Estimated by a model fitted to DFT

* R3̄m LiCoO₂(101̄4)/F4̄3m ZnS(100): ML-predicted r²SCAN+rVV10 separation work 0.98 J m⁻²
* P6₃/mcm Mn₅Ge₃(101̄0)/R3̄m RbNdS₂(101̄4): ML-predicted r²SCAN+rVV10 (remark: this method failed a lab check: work of separation) separation work 0.71 J m⁻²
* P3̄m1 PtSe₂(0001)/I4₁/amd WB(112): ML-predicted r²SCAN+rVV10 separation work 1.15 J m⁻²
* P6₃/mcm Zr₅Al₃C(0001)/R3̄c Cr₂O₃(0001): ML-predicted r²SCAN+rVV10 (remark: this method failed a lab check: work of separation) separation work 3.52 J m⁻²
* P6/mmm LaGa₂(101̄2)/Fm3̄m SnF₃(100): ML-predicted r²SCAN+rVV10 (remark: this method failed a lab check: work of separation) separation work 3.05 J m⁻²
* R-3m AgScO2(01-12) on Fm-3m SrSe(100): ML-predicted r²SCAN+rVV10 separation work 0.72 J m⁻²
* P63/mmc Ti3AlC2(0001) on P-3m1 Sc2C(0001): ML-predicted r²SCAN+rVV10 separation work 3.14 J m⁻²
* Pbam Ru₅Si₃(100)/P6₃/mmc BaAgSb(101̄2): ML-predicted r²SCAN+rVV10 (remark: this method failed a lab check: work of separation) separation work 2.15 J m⁻²
* P6₃/mmc MnAs(101̄0)/I4₁md NbAs(001): ML-predicted r²SCAN+rVV10 separation work 2.83 J m⁻²
* Fm3̄m Rh(110)/Cmcm ZrSi₂(021): ML-predicted r²SCAN+rVV10 separation work 4.81 J m⁻²
* P-3m1 TiTe2(0001) on P6/mmm SrPd5(10-10): ML-predicted r²SCAN+rVV10 separation work 1.65 J m⁻²
* Pnma MoGe₂(001)/Pmn2₁ WTe₂(001): ML-predicted r²SCAN+rVV10 separation work 1.26 J m⁻²